Estimates for ideal, clean interfaces

{"formula": "rhombohedral RbSmS2(0001) with a hexagonal WC(10-11) overlayer", "xc": "estimated r²SCAN+rVV10", "remark": "this method failed a lab check: work of separation", "work per unit area to separate the interface into two free surfaces [J/m2]": 0.3}